Please note that all values here are machine-learned estimates of the indicated method's results, not actual calculations or measurements. Some random noise has been added.

With ML-predicted HSE06, the pair binding energy (neutral pair from neutral constituents, > 0 is attractive) for bromine at a substitutional site next to titanium at a substitutional site (Br_Ge–Ti_Ge) in α-germanium is 2.15 eV.
Estimated pairing energy (neutral pair from neutral constituents, > 0 is attractive) for a defect pair of Na at a substitutional site and Sr at a substitutional site in diamond cubic Si (ML-predicted HSE06): 2.78 eV.
Estimated cluster binding energy (isolated neutral vacancy and dopants minus the neutral cluster) for a vacancy with two Ge and one C on neighbouring lattice sites in Si (ML-predicted HSE06): 1.5 eV.
As for the vacancy-dopant cluster Al2SV in diamond cubic Si (remark: all defects neutral), the total vacancy-dopant binding energy with ML-predicted HSE06 comes out at about 4.8 eV.
System: one Li atom in an interstitial position held at a dopant-vacancy complex of composition Be2V in diamond cubic silicon; functional: ML-predicted HSE06; incremental binding energy (separate cluster and interstitial minus the combined complex, all neutral): 1.8 eV.
The value we adopt for the ML-predicted HSE06 neutral-interstitial binding energy of an extra Na atom between lattice sites trapped by a monovacancy with four Se substituted in its first shell in α-germanium is 1.67 eV.
In ML-predicted HSE06, the E_bind (isolated defects minus complex) for neutral defects associated with Br on Si's site next to interstitial Ag in zinc-blende SiGe (F-43m, an ordered alloy) is 2.0 eV.
System: a dopant-vacancy complex of composition Be2V in Si after capturing an extra O atom between lattice sites (remark: all defects neutral); functional: ML-predicted HSE06; interstitial-to-cluster binding energy: 2.5 eV.
The value we adopt for the ML-predicted HSE06 complex binding energy for neutral pair from neutral constituents (> 0 is attractive) of a Be atom occupying a Ge lattice site complexed with the Cr interstitial in zincblende Si$_{0.5}$Ge$_{0.5}$ (F$\bar{4}$3m, ordered alloy structure) is about 1.9 eV.
In this work, the binding energy (positive means attraction) for neutral defects for a nearest-neighbor Zr(i)–Al(i) pair in zinc-blende SiGe (F-43m, no. 216, ordered alloy structure) at the ML-predicted HSE06 level is 0.9 eV.
Modelling a vacancy with four B on neighbouring lattice sites in Ge with an extra Ag atom between lattice sites attached with ML-predicted HSE06, one finds that the attachment energy (one extra neutral interstitial joining a neutral cluster, positive if bound) is 3.8 eV.
Here the interstitial trapping energy (energy before capture minus energy after, neutral charge states throughout) for one Na atom in an interstitial position trapped by the vacancy-dopant cluster Zn4V in Si (elemental silicon) is given by ML-predicted HSE06 as about 3.08 eV.
Method: ML-predicted HSE06; property: attachment energy (one extra neutral interstitial joining a neutral cluster, positive if bound); structure: one O atom in an interstitial position attached to a vacancy whose nearest neighbours include two B in diamond-cubic Ge (Fd-3m); value: about 3.93 eV.
ML-predicted HSE06 | the O–O complex (O_Ge–Oᵢ) in diamond-cubic Ge | binding energy (positive if they attract) (between neutral defects) | 1.3 eV
Note that the ML-predicted HSE06 stepwise interstitial binding energy for the defect in α-Ge made by adding the N interstitial to a complex of one vacancy and three In on adjoining lattice sites (remark: all defects neutral) is 3.67 eV.
Q: What is the ML-predicted HSE06 binding energy for neutral pair from neutral constituents (energy cost of separating the pair) for the complex formed by a platinum interstitial and a tungsten interstitial in α-Ge? A: about 1.2 eV.
